ML-r2SCAN meta-GGA gives Hf3Al2C2 (Cmmm) a bulk resistivity at room temperature of 24.7 μΩ cm.
ML-r2SCAN with HSE06's shift predicts that amorphous La<sub>19.6</sub>Zr<sub>12.1</sub>Ge<sub>7.4</sub>O<sub>45.7</sub>N<sub>15.2</sub> (remark: a learned potential made the glass; this method failed a lab check) has a predicted Tauc-plot optical bandgap of 3.61 eV.
ML-r2SCAN with hybrid band edges predicts that Al<sub>0.9</sub>Lu<sub>0.1</sub>O<sub>1.5</sub>/1L MoS<sub>2</sub> (remark: a learned potential made the glass; this method failed a lab check) has a conduction band offset E<sub>c</sub>(Al<sub>0.9</sub>Lu<sub>0.1</sub>O<sub>1.5</sub>) − E<sub>c</sub>(MoS<sub>2</sub>) of 2.36 eV.
ML-r2SCAN with HSE06's shift predicts that amorphous Bi-Si-Ba-O (cation ratio Bi:Si:Ba = 76:17:7) (remark: a learned potential made the glass; this method failed a lab check) has a predicted Tauc-plot optical bandgap of 3.33 eV.
ML-r2SCAN meta-GGA predicts that amorphous Sc-N-Ti (19 at.% N and 6 at.% Ti, balance Sc) (remark: a learned potential made the glass) has a gravimetric density of 3.31 g/cm^3.
an ML model of an optimally tuned hybrid with spin-orbit coupling gives La2Zr2O7 (Cmc21) a predicted band gap of 6.17 eV.
ML-r2SCAN+rVV10 predicts that Hf<sub>4</sub>Mn<sub>6</sub>Al<sub>9</sub>Zn<sub>3</sub>Pt<sub>2</sub> (P6/mmm, No. 191) has a formation energy from the elements of -0.47 eV/atom.
ML-r2SCAN+rVV10 gives amorphous Si<sub>34.4</sub>Ba<sub>3.4</sub>O<sub>42.3</sub>N<sub>19.9</sub> (remark: a learned potential made the glass) a formation energy E<sub>f</sub> of -2.32 eV/atom.
ML-r2SCAN+rVV10 with HSE06 band edges gives tetragonal BaO<sub>2</sub> (110) grown on rhombohedral Tl<sub>2</sub>O (0001) a valence band offset E<sub>v</sub>(BaO<sub>2</sub>) − E<sub>v</sub>(Tl<sub>2</sub>O) of -0.20 eV.
ML-r2SCAN+U predicts that Bi2MnScO6 (C2/c) has a hole eff. mass of 5.0 m_e.
ML-r2SCAN meta-GGA predicts that Fe-B-Co-Nb glass (9 at.% B, 5 at.% Co and 2 at.% Nb, balance Fe) (remark: a learned potential made the glass) has a gravimetric density of 7.62 g/cm^3.
ML-r2SCAN+D3 predicts that amorphous Sb31Te69 (remark: a learned potential made the glass) has a predicted gap without tail states of 0.87 eV.
ML-HSE06+SOC gives the interface of In<sub>0.25</sub>Al<sub>0.1875</sub>Ga<sub>0.5625</sub>As with Al<sub>0.25</sub>Ga<sub>0.75</sub>As<sub>0.625</sub>Sb<sub>0.375</sub> on a (001) Cd<sub>0.375</sub>Mg<sub>0.625</sub>S substrate (remark: this method failed a lab check) a valence band offset E<sub>v</sub>(In<sub>0.25</sub>Al<sub>0.1875</sub>Ga<sub>0.5625</sub>As) − E<sub>v</sub>(Al<sub>0.25</sub>Ga<sub>0.75</sub>As<sub>0.625</sub>Sb<sub>0.375</sub>) of -0.43 eV.
ML-r2SCAN+rVV10 predicts that Sr<sub>4</sub>Sm<sub>4</sub>Ga<sub>3</sub>AlO<sub>16</sub> (Cm, No. 8) has a B<sub>0</sub> of 148 GPa.
ML-r2SCAN+rVV10 gives V<sub>3</sub>Ga<sub>2</sub>O<sub>4</sub>F<sub>4</sub> (Pbcm, No. 57) a B<sub>0</sub> of 131 GPa.
ML-r2SCAN meta-GGA gives NaBeB<sub>3</sub>Te<sub>6</sub> (P4mm, No. 99) a formation energy from the elements of -0.11 eV/atom.
ML-r2SCAN meta-GGA predicts that the scandium iron cobalt germanide Sc<sub>8</sub>Fe<sub>3</sub>Co<sub>9</sub>Ge<sub>4</sub> (P31c, No. 159) has a bulk resistivity at room temperature of 109 μΩ cm.
ML-r2SCAN+rVV10 gives Ni<sub>2</sub>TeS (C2/c, No. 15) a predicted band gap of 0.00 eV.
ML-r2SCAN meta-GGA predicts that the (001) surface of Sc3TaFe8 (P4mm) has a surface formation energy of 1.85 J m-2.
an ML model of a dielectric-dependent hybrid+SOC gives the interface of K<sub>0.5</sub>Na<sub>0.5</sub>SbO<sub>3</sub> with Sr<sub>0.5</sub>Ca<sub>0.5</sub>ZrO<sub>3</sub> on a (001) KTaO<sub>3</sub> substrate (remark: this method failed a lab check) a valence band offset E<sub>v</sub>(K<sub>0.5</sub>Na<sub>0.5</sub>SbO<sub>3</sub>) − E<sub>v</sub>(Sr<sub>0.5</sub>Ca<sub>0.5</sub>ZrO<sub>3</sub>) of -0.11 eV.
ML-r2SCAN+rVV10 predicts that 1L WSe<sub>2</sub>/Ti<sub>2</sub>CCl<sub>2</sub> has a W<sub>ad</sub> (unrelaxed) of 0.29 J m-2.
ML-r2SCAN+rVV10 with HSE06 band edges gives the orthorhombic FeB (001)/rhombohedral MgB<sub>9</sub>N (0001) interface (remark: this method failed a lab check) a Schottky barrier to the conduction band of 1.15 eV.
ML-r2SCAN meta-GGA gives SrCa<sub>3</sub>Mn<sub>2</sub>Zn<sub>2</sub>N<sub>8</sub> (P3m1, No. 156) a predicted band gap of 0.00 eV.
ML-RPBE predicts that the (10-11) facet of hafnium scandium nitride HfScN (P3m1, No. 156) has a H adsorption energy (RPBE) of -1.33 eV.